Surrogate-model predictions

hafnon (hafnium(IV) silicate), pair made of a Zn atom occupying a Hf lattice site and a Mg atom occupying a Hf lattice site; ML-predicted HSE06 (remark: shallow levels aren't counted); transition level above valence band (+1/0): 0.23 eV
cubic gallium monoarsenide, pair made of an Y atom occupying a Ga lattice site and a Mn atom occupying a Ga lattice site; ML-HSE06; binding energy (positive if they attract) (Mn_Ga(-1) + Y_Ga(0) → Mn_Ga–Y_Ga(-1)): 0.06 eV
2H-tungsten(IV) sulfide (space group P63/mmc), pair made of a Re atom occupying a W lattice site and a Ga atom occupying a S lattice site; surrogate HSE06; binding energy (positive if they attract) (between neutral defects): 1.42 eV
wurtzite beryllium monoxide, pair made of a Co interstitial and a B atom occupying a Be lattice site; ML-estimated HSE06 (remark: shallow levels aren't counted); transition level above valence band (-3/-4): 8.9 eV
zinc-blende indium monophosphide (space group F-43m), pair made of an As atom occupying an In lattice site and an As atom occupying an In lattice site; surrogate HSE06; binding energy (positive if they attract) (Fermi level at mid-gap): 0.34 eV
w-aluminium nitride, pair made of a Sc atom occupying an Al lattice site and a Ca atom occupying an Al lattice site; surrogate HSE06 (remark: shallow levels aren't counted); transition level above valence band (+1/0): 0.51 eV
monoclinic gallium sesquioxide, pair made of the Ga vacancy and a Na atom occupying a Ga lattice site; ML-HSE06; binding energy (positive if they attract) (Na_Ga(-2) + v_Ga(-2) → Na_Ga–v_Ga(-4)): -0.69 eV
SiC (space group F-43m), O migration by the interstitial mechanism, 3C, charge -2; ML-r²SCAN; migration barrier: 2.92 eV
rutile TiO2 (space group P42/mnm), N on O's site next to Si on Ti's site; estimated HSE06; binding energy (positive if they attract) (between neutral defects): 0.09 eV
alpha-aluminum(III) oxide (space group R-3c), pair made of a Cd atom occupying an Al lattice site and a Ba atom occupying an Al lattice site; surrogate HSE06; binding energy (positive if they attract) (Ba_Al(0) + Cd_Al(-1) → Ba_Al–Cd_Al(-1)): 0.41 eV
cubic zinc telluride (ZnTe) (space group F-43m), pair made of the Zn vacancy and a Sn atom occupying a Zn lattice site; estimated HSE06; binding energy (positive if they attract) (Fermi level at mid-gap): 1 eV
α-quartz silicon(IV) oxide, pair made of a K interstitial and a Be atom occupying a Si lattice site; ML-predicted HSE06; binding energy (positive if they attract) (between neutral defects): 7.33 eV
bixbyite scandium sesquioxide (space group Ia-3), migration of the F(O)–V(O) pair, singly positive; surrogate r²SCAN; migration barrier: 2.22 eV
zinc-blende aluminium arsenide (space group F-43m), pair made of the Al vacancy and a Re atom occupying an Al lattice site; estimated HSE06; binding energy (positive if they attract) (between neutral defects): 1.34 eV
wurtzite GaN (space group P63mc), C on N's site next to Mo on Ga's site; ML-HSE06 (remark: shallow levels aren't counted); transition level below conduction band (+2/+1): 1.72 eV
ordered zinc-blende InGaAs2 (space group P-4m2), migration of the I(As)–V(As) pair, triply positive; estimated r²SCAN; migration barrier: 2.49 eV
ZnS (space group F-43m), Co migration by the interstitial mechanism, zinc-blende, charge +3; ML-predicted HSE06; migration barrier: 1.05 eV
monoclinic indium gallium zinc oxide (InGaZnO4) (space group P2/m), pair made of a Li atom occupying a Ga lattice site and a Hf atom occupying a Ga lattice site, an ordered alloy; surrogate HSE06 (remark: shallow levels aren't counted); transition level above valence band (0/-1): 0.75 eV
rock-salt titanium(III) nitride (space group Fm-3m), migration of the La(Ti)–V(Ti) pair; ML-predicted r²SCAN; migration barrier: 4.19 eV
cubic diindium trioxide, pair made of a native O interstitial and a Mn interstitial; ML-HSE06; binding energy (positive if they attract) (Mn_i(0) + O_i(0) → Mn_i–O_i(0)): 1.74 eV
alpha-quartz GeO2 (space group P3121), Si on Ge's site next to Ta on Ge's site; ML-predicted HSE06; binding energy (positive if they attract) (Si_Ge(0) + Ta_Ge(+1) → Si_Ge–Ta_Ge(+1)): 0.06 eV
rock-salt zirconium(III) nitride (space group Fm-3m), migration of the I(N)–V(N) pair; ML-predicted r²SCAN; migration barrier: 3.74 eV
zinc-blende gallium monophosphide, pair made of a Ti atom occupying a Ga lattice site and a Ga-on-P antisite; surrogate HSE06; binding energy (positive if they attract) (Ga_P(-1) + Ti_Ga(+1) → Ga_P–Ti_Ga(0)): 1 eV
A-lanthanum sesquioxide, pair made of a N interstitial and a Zr atom occupying a La lattice site; ML-estimated HSE06; binding energy (positive if they attract) (between neutral defects): 2.89 eV
diamond-cubic germanium (space group Fd-3m), pair made of a Ni interstitial and a F interstitial; ML-predicted HSE06; binding energy (positive if they attract) (Fermi level at the conduction band's bottom): 0.23 eV
HfZrO4 (space group Pc), N on O's site next to interstitial Cu, an ordered alloy; ML-HSE06 (remark: shallow levels aren't counted); transition level above valence band (+1/0): 2.52 eV
2H-moly disulfide (space group P63/mmc), pair made of a Hf atom occupying a Mo lattice site and an Ag atom occupying a Mo lattice site; ML-HSE06; binding energy (positive if they attract) (Ag_Mo(-1) + Hf_Mo(-2) → Ag_Mo–Hf_Mo(-3)): -0.24 eV
BN (space group F-43m), Ca on B's site next to Ca on B's site; ML-HSE06 (remark: shallow levels aren't counted); transition level above valence band (-1/-2): 2.6 eV
rock-salt magnesium monoxide (space group Fm-3m), S(i) diffusion, doubly negative; estimated r²SCAN; migration barrier: 1.89 eV
polar orthorhombic hafnium(IV) oxide (space group Pca21), migration of the Y(Hf)–V(Hf) pair, net charge -5; ML-estimated HSE06; migration barrier: 2.91 eV
monoclinic ZrO2 (space group P21/c), Fe on Zr's site next to N on O's site; ML-predicted HSE06; binding energy (positive if they attract) (Fe_Zr(-1) + N_O(+4) → Fe_Zr–N_O(+3)): 1.95 eV
TiC (space group Fm-3m), Se migration by the vacancy mechanism, rock-salt, on Ti's site, paired with a vacancy of Ti; estimated r²SCAN; migration barrier: 5.25 eV